Surrogate-model predictions (not calculations)

ML-r2SCAN+rVV10 run on Rb2CaThO4 (space group P2/m, no. 10) finished: hole mass = 2.11 mₑ
ML-DFT-r2SCAN run on ScHfTi (space group Amm2, no. 38) finished: formation energy from the elements = 0.06 eV atom⁻¹
ML-r2SCAN+rVV10 run on AgH34C21SO9F5 (space group P-1, no. 2) finished: formation energy from the elements = -0.49 eV atom⁻¹
ML-r2SCAN with HSE06 band edges run on MgZn4O5 (space group I-4m2, no. 119), Va_Mg, under the most favorable growth conditions for the defect (remark: further charges may be stable) finished: defect formation energy at mid-gap = 3.90 eV
ML-r2SCAN+rVV10 run on La3MnN5 (space group I4/mcm, no. 140) finished: shear modulus = 69 GPa
ML-r2SCAN+rVV10 run on amorphous Ge23Sb39Te38 (remark: a learned potential made the glass) finished: tensile modulus = 28.0 GPa
ML-DFT-r2SCAN run on Ni4Si3 (space group Pnma, no. 62) finished: bulk modulus = 196 GPa
ML-DFT-r2SCAN run on (01-12) Ru9Ge2Si surface (space group R-3m, no. 166) finished: workfunction = 4.73 eV
ML-r2SCAN with HSE06 band edges run on BaAu2SnSe4 (space group P-42_1c, no. 114), Va_Se, under the most favorable growth conditions for the defect (remark: further charges may be stable) finished: defect formation energy at mid-gap = 1.25 eV
ML-DFT-r2SCAN run on Ca5Cu6 (space group Cmmm, no. 65) finished: electrical resistivity at 300 K = 12.1 micro-ohm cm
ML-HSE06 + SOC run on interface of In0.8125Ga0.1875As0.625Sb0.375 with GaSb on a (001) GaSb substrate (remark: this method failed a lab check) finished: CBO (GaSb relative to In0.8125Ga0.1875As0.625Sb0.375) = 0.71 eV
ML-DFT-r2SCAN run on amorphous Mg85Zr10Se5 oxide (remark: a learned potential made the glass) finished: static relative permittivity = 11.9
ML-r2SCAN+rVV10 run on film of Rh(001) on Mg-terminated cubic perovskite-type KMgF3(001) (remark: this method failed a lab check) finished: work of separation W_sep = 0.66 J/m^2
ML-HSE06 + SOC run on In0.4375Al0.5625As/Si0.5Ge0.5 on GaAs(001) (remark: this method failed a lab check) finished: CBO (Si0.5Ge0.5 relative to In0.4375Al0.5625As) = -0.36 eV
ML-DFT-r2SCAN run on (13-41) Tl2HfSeS2 surface (space group R3m, no. 160) finished: surface energy = 0.27 J/m^2
ML-DFT-r2SCAN run on Y4Ir3Cu (space group Pmm2, no. 25) finished: unscreened plasma frequency = 3.23 eV